Estimated by a model fitted to DFT

Q: What does ML-HSE06 give for the Ga_S-F_i complex in molybdenite (MoS2) (P63/mmc)?
A: The binding energy with the Fermi level at the valence band's top is 0.89 eV.

Task: estimate the surrogate HSE06 result for one As atom in place of a host Mg atom and substitutional F on the O site side by side in MgO (Fm-3m).
Answer: association energy for As_Mg(-1) + F_O(+1) + e⁻ → As_Mg–F_O(-1) 1.51 eV

Q: What does ML-HSE06 give for As on Hf's site next to Cu on Hf's site in m-HfO2?
A: The charge-conserving binding energy for As_Hf(+1) + Cu_Hf(-3) → As_Hf–Cu_Hf(-2) is 1.29 eV.

Task: estimate the ML-predicted r2SCAN result for mobile interstitial Au [+1] in rhombohedral LiTaO3.
Answer: migration energy 1.21 eV

Task: estimate the surrogate HSE06 result for the Li interstitial paired with a single Cd atom replacing Ga at nearest-neighbour distance in InGaZnO4 (P2/m) (an ordered alloy).
Answer: binding energy when E_F lies at mid-gap 0.54 eV

Q: What does surrogate r2SCAN give for interstitial vanadium diffusion in bixbyite Y₂O₃ (Ia3̄, no. 206) (charge state +5)?
A: The migration barrier is 1.9 eV.

Task: estimate the ML-HSE06 result for the first-neighbour pair formed by the Cd-on-Sc substitution and the Na_Sc substitutional defect in bixbyite Sc2O3 (remark: shallow levels aren't counted).
Answer: -1/-2 thermodynamic level (from VBM) 1.58 eV

Task: estimate the ML-predicted r2SCAN result for Mn substituting Si and migrating via a Si vacancy in NiSi (Pnma) (orthorhombic).
Answer: migration barrier 1.74 eV

Q: What does ML-predicted HSE06 give for Ba on Ga's site next to a vacancy of Ga in monoclinic Ga2O3?
A: The energy gain upon Ba_Ga(-1) + v_Ga(-3) → Ba_Ga–v_Ga(-4) is -0.12 eV.

Q: What does ML-predicted r2SCAN give for mobile interstitial Ga in charge state -1 in AlN (P63mc) (wurtzite)?
A: The hopping barrier for long-range diffusion is 1.47 eV.

Q: What does estimated HSE06 give for a nearest-neighbor pair of Nb on the W site and substitutional As on the W sublattice in bulk 2H-WS2 (remark: shallow levels aren't counted)?
A: The ε(0/-1) − E_V is 0.12 eV.

Q: What does estimated HSE06 give for a Re atom occupying an Al site next to substitutional Sn on the Al sublattice in sapphire (Al2O3)?
A: The binding energy associated with Re_Al(-1) + Sn_Al(-1) → Re_Al–Sn_Al(-2) is 0.41 eV.

Task: estimate the ML-HSE06 result for C interstitial in charge state +2 in In2O3 (bixbyite).
Answer: energy barrier for diffusion (excluding formation) 1.67 eV

Task: estimate the ML-HSE06 result for the 1NN complex of a single Na interstitial with Nb at a site normally held by Zn in zinc-blende ZnTe.
Answer: defect-pair binding energy for Nb_Zn(+1) + Na_i(+1) → Nb_Zn–Na_i(+2) -0.17 eV

Task: estimate the estimated r2SCAN result for the P interstitial carrying total charge +1 in SiC (3C).
Answer: kinetic barrier to long-range diffusion 1.98 eV

Q: What does ML-predicted HSE06 give for the V_N-V_N complex in β-Si3N4 (P63/m)?
A: The binding energy (positive if they attract) (Fermi level at mid-gap) is 1.67 eV.